Estimated by a model fitted to DFT

Au (100) [Fm-3m] on top of LaMg3 (110) [Fm-3m] by ML-r2SCAN+rVV10 => work of interfacial separation 3.14 J m⁻²
NiTe2 (0001) [P-3m1] on top of LuPd (110) [Pm-3m] by ML-r2SCAN+rVV10 => work of interfacial separation 1.97 J m⁻²
MoC (10-10) [P-6m2] on top of MoP (10-10) [P-6m2] by ML-r2SCAN+rVV10 => work of interfacial separation 2.76 J m⁻²
HfO2 (110) [Pca21] on top of PbSb2O6 (10-11) [P-31m] by ML-r2SCAN+rVV10 => work of interfacial separation 1.77 J m⁻²
R-3m Bi(01-12) on P-3m1 SrMg2Bi2(10-11) by ML-r2SCAN+rVV10 (remark: this method failed a lab check: work of separation) => work of interfacial separation 0.48 J m⁻²
Ta (110)/Sb2O3 (100) stack by ML-r2SCAN+rVV10 (remark: this method failed a lab check: a work of adhesion's change between two substrates) => work of separation (WoS) 0.85 J m⁻²
I41md NbAs(001) on Pm-3m SrHg(100) by ML-r2SCAN+rVV10 => work of interfacial separation 2.18 J m⁻²
InSe (0001) [P-6m2] on top of MnS (100) [Fm-3m] by ML-r2SCAN+rVV10 => work of interfacial separation 0.33 J m⁻²